Output of a DFT surrogate (not simulated directly):

Compound	Symmetry	Method	Remark	Result
RbYS2 (11-20) with a Ga2AsP (100) [zincblende (110)] overlayer	-	ML-r2SCAN+rVV10 with HSE06 band edges	-	valence offset (film less substrate) 1.52 eV
AgBiSe2	C2/c, No. 15	ML-r2SCAN+rVV10	-	hole mass 0.40 m_e
KOFe2Cl8	P-1	ML-r2SCAN+U+rVV10	-	estimated band gap 0.50 eV
C4H14O8P2Zn(310) surface	C2/c, No. 15	ML-r2SCAN+rVV10	-	ionization energy 6.54 eV
CoPt (001) contact to BaSnO3 (100)	-	ML-r2SCAN+rVV10 with HSE06 band edges	this method failed a lab check	electron barrier -0.30 eV
Ba3In2MoO9	P-3m1	ML-r2SCAN	-	hole mass 1.90 m_e
monolayer Bi2Te3 on ZrSiS	-	ML-r2SCAN+rVV10	-	unrelaxed work of separation 0.31 J/m²
La8CoRu2	C2/m, No. 12	ML-r2SCAN	-	estimated band gap 0.00 eV